At room temperature, HfGe0.6975Si0.2325 has an ML-estimated Debye temperature of 317 K.
CeCo3Si2 has an ML-estimated θ_D of approximately 494 K.
Furthermore, RbBi exhibits an ML-estimated Debye temperature Θ_D of 108 K.
Al2N5Si datasheet
ML-estimated Debye temperature θ_D (typ.): 1136 kelvin
Correction: the ML-estimated Debye temperature of SrCe2NiO5 is 360 K.
"Ho2Re2Ni2C","ML-estimated Debye temperature θ_D","190 K"
For the model, CeMn2 gets an ML-estimated Debye temperature of 219 K.
The room-temperature ML-estimated Debye temperature for Ga5Co2 is approximately 454 kelvins.